Estimates, from a fitted model

# ML-estimated band gap [eV]
Nb4PbO11: 3.10
In0.87Ga0.13As (indium gallium arsenide): 0.49
Ga0.04In0.96Sb (gallium indium antimonide): 0.22
LiInSe1.9S0.1: 2.65
K9NdP4Ir2O20: 2.44
KMgCl3 (potassium magnesium trichloride) (R-3m, #166): 7.91
BeZnTe2 (beryllium zinc telluride): 2.68
Rh3I0.1Cl0.9O4: 1.54
Ba3Bi4Se9 (barium bismuth selenide): 0.66
LiSmTe3 (lithium samarium telluride): 0.48
CuP10 (P-1): 1.44
As7.9N0.1I2O11: 2.97
Cs2IBiBr6: 2.02
Mg0.2Li0.8ZnAs (magnesium lithium zinc arsenide): 1.37
Ga0.74Sb0.24In0.26As0.76: 0.73
RbLaZn2O3Cl2: 5.01
Tl0.4K0.6Cl (thallium potassium chloride): 4.49
SnSeO3: 3.74
Cu2ZnSn0.96Ge0.04S4: 1.53
Sr0.01Mg0.99O: 7.67
TiO1.8Pd0.2: 0.51
AsILi6S5: 2.60
Ba2BeSb2 (barium beryllium antimonide): 0.92
Cd12Ge17(B4Te29)2: 0.83